Estimated by a model fitted to DFT

ML-r²SCAN+rVV10 run on calcium (001)–rutile-type silica (110) interface (remark: this method failed a lab check: a work of adhesion's change between two substrates) finished: reversible work per unit area to separate the interface into two free surfaces = 1.37 J/m²
ML-r²SCAN+rVV10 run on magnesium (0001) on Pd3Te2 (010) finished: work per unit area to separate the interface into two free surfaces = 1.89 J/m²
ML-r²SCAN+rVV10 run on tantalum dioxide (100) on magnesium diboride (10-10) finished: work per unit area to separate the interface into two free surfaces = 2.06 J/m²
ML-r²SCAN+rVV10 run on Fm-3m Rb2TeCl6(110) on Pnma Sr3SiO(100) finished: work per unit area to separate the interface into two free surfaces = 1.41 J/m²
ML-r²SCAN+rVV10 run on Fm-3m Ag(110) on I-42d CuInSe2(103) (remark: this method failed a lab check: work of separation) finished: work per unit area to separate the interface into two free surfaces = 1.2 J/m²
ML-r²SCAN+rVV10 run on TmIn3 (100) on beryllium oxide (10-10) (remark: this method failed a lab check: work of separation) finished: work per unit area to separate the interface into two free surfaces = 1.17 J/m²
ML-r²SCAN+rVV10 run on Pnnm NiSb2(010) on F-43m GaN(110) (remark: this method failed a lab check: work of separation) finished: work per unit area to separate the interface into two free surfaces = 0.89 J/m²
ML-r²SCAN+rVV10 run on indium monoselenide (0001) (P63/mmc) on lanthanum oxysulfide (0001) finished: work per unit area to separate the interface into two free surfaces = 0.4 J/m²
ML-r²SCAN+rVV10 run on zirconium digermanide (021) on beryllium telluride (110) (remark: this method failed a lab check: work of separation) finished: work per unit area to separate the interface into two free surfaces = 0.93 J/m²
ML-r²SCAN+rVV10 run on titanium aluminide (101)–N-ended ditantalum nitride (−12−11) interface (remark: this method has passed no lab check, and failed one on pairs that react) finished: reversible work per unit area to separate the interface into two free surfaces = 3.89 J/m²
ML-r²SCAN+rVV10 run on TaRu (101) on barium fluoride (111) (remark: this method failed a lab check: work of separation) finished: work per unit area to separate the interface into two free surfaces = 1.07 J/m²
ML-r²SCAN+rVV10 run on LaRh2 (100) on platinum (100) finished: work per unit area to separate the interface into two free surfaces = 4.38 J/m²